Sc4MnRu3 (I4/mmm)
functional: ML-GGA-PBEsol
bulk modulus: 133 GPa

HfAl2O5 (C2/c)
functional: ML-r2SCAN meta-GGA
bulk modulus: 215 GPa